tetragonal Sc2Sr3O7 in I4/mmm, #139
functional: ML-r²SCAN
Debye sound velocity vD: 4.03 km s⁻¹

CaNi5Ge2 in Immm
functional: ML-r²SCAN
Debye sound velocity vD: 3.26 km s⁻¹